This document contains no calculations or measurements, only machine-learned estimates of what each named method would give. Some random noise has been added.

Estimated relaxed adhesion energy (work per area to split the interface, minimized over which surface keeps the impurity) for Bi(0001) deposited over boron at a dose of 6.8e14 cm^-2 on N-terminated tungsten carbide-type TaN(10-12) (remark: not checked against measurements) (ML-estimated r2SCAN): about 0.2 J m-2.
The ML-estimated r2SCAN+rVV10 functional places the relaxed work of separation for the AgMg(110)/Si-terminated Ti3SiC2(0001) interface after the addition of 6.7e14 fluorine atoms per square centimetre (remark: this method has passed no lab check, and failed one on pairs that react) at 0.6 J m-2.
Going by ML-estimated r2SCAN+rVV10, the interfacial work of separation (both surfaces relaxed, impurity retained by the one that binds it more strongly) for an overlayer of Ir(001) on Nb2C(01-11) with chromium at an areal density of 2.3 nm^-2 at the buried interface (remark: this method has passed no lab check, and failed one on pairs that react) should be about 4.9 J m-2.
Q: What is the ML-estimated r2SCAN+rVV10 relaxed film-substrate work of separation for the Sb(0001)-on-Ta-terminated Ta2N(0001) interface carrying 1.78 ML of sulfur (remark: this method has passed no lab check, and failed one on pairs that react)? A: about 0.45 J m-2.
Next is an overlayer of Pd(111) on La2O3(0001) with 2/3 ML of chlorine at the buried interface (remark: this method failed a lab check: a work of adhesion's change between two substrates), where ML-estimated r2SCAN+rVV10 puts the work of separation at 0.9 J m-2.
The ML-estimated r2SCAN+rVV10 result for the interfacial work of separation of the Mo(110)/Mo-terminated Mo2B(001) stack with manganese impurities at 1.3e15 cm⁻² between the layers (remark: this method has passed no lab check, and failed one on pairs that react) is 6.08 J m-2.
The ML-estimated r2SCAN number for the work of separation (relaxed, with the impurity staying on whichever surface gives the lower energy) of the Au(001)-on-ReB2(10-10) interface carrying carbon at 1 monolayer coverage (remark: not checked against measurements) is 0.83 J m-2.
Within ML-estimated r2SCAN, the work of adhesion (energy per area to part the interface into relaxed surfaces, leaving the impurity where the energy is lower) for an interface holding a sheet density of 9.8e14 fluorine atoms per cm² between Sr(111) and TaN-terminated Ta2N(-12-11) (remark: not checked against measurements) comes to about 1.1 J m-2.
The short answer is that the ML-estimated r2SCAN separation energy per unit area (after relaxation, impurity kept on the side that minimizes the energy) for the interface between Sb(0001) and Mo-terminated SrMoO3(001) containing chlorine at a dose of 1.1e15 cm^-2 (remark: not checked against measurements) is about 0.9 J m-2.
Here the work of adhesion (energy per area to part the interface into relaxed surfaces, leaving the impurity where the energy is lower) for a layer of Zn(0001) on a substrate of LaScO3(100) with oxygen impurities at 7.3e14 cm⁻² sandwiched between them (remark: this method failed a lab check: a work of adhesion's change between two substrates) is given by ML-estimated r2SCAN+rVV10 as 1.7 J m-2.
